Values estimated by a neural network for possibly hypothetical materials

Al2OSeF2 (space group No. 176) was studied in ML-r2SCAN, where its static dielectric constant equals 6.42.

a-Si–La–Al–O (25.2 at.% Si, 5.6 at.% La, 4.2 at.% Al and 65 at.% O) was studied in ML-r2SCAN+rVV10 (remark: a learned potential made the glass), where its ΔEf equals -3.13 eV per atom.

Mn3W(PO4)4 (space group No. 8) was studied in ML-r2SCAN+U, where its E_f equals -2.34 eV per atom.

The (11-26) surface of InAlF6 (space group No. 148) was studied in ML-r2SCAN, where its ionization potential equals 9.61 eV.